Task: estimate the ML-RPBE result for the (210) surface of Mo2Bi (Pnma).
Answer: nitrogen adsorption energy calculated with the RPBE functional -0.5 eV

Q: What does an ML model of the study of adsorption in HSE06 (starting from r²SCAN's structures) give for the ScRhCu2 (001) surface (Pmmn)?
A: The E_ads(H) from HSE06 is -0.7 eV.

Q: What does ML-RPBE give for the (011) surface of Pb4Ag2O (P21/m)?
A: The nitrogen adsorption energy calculated with the RPBE functional is 1.8 eV.

Task: estimate the ML model of the study of adsorption in HSE06 (starting from r²SCAN's structures) result for the OSb2 (0001) surface (P6222).
Answer: E_ads(H) from HSE06 0.2 eV

Task: estimate the ML-r²SCAN result for the (111) surface of Ni2CuSb (Fm-3m).
Answer: S adsorption energy (r2SCAN) -1.4 eV

Task: estimate the ML model of the study of adsorption in HSE06 (starting from r²SCAN+rVV10's structures) result for the Mn2CdSnS4 (100) surface (I-4).
Answer: E_ads(O) from HSE06 0.9 eV

Q: What does an ML model of the study of adsorption in HSE06 (starting from r²SCAN's structures) give for the SiPd5P2 (110) surface (Immm)?
A: The HSE06 adsorption energy of OH is -0.4 eV.

Q: What does an ML model of the study of adsorption in HSE06+D4 (starting from r²SCAN's structures) give for the Nb21V7Ge4Pt (101) surface (Immm)?
A: The O adsorption energy (HSE06+D4) is -2.9 eV.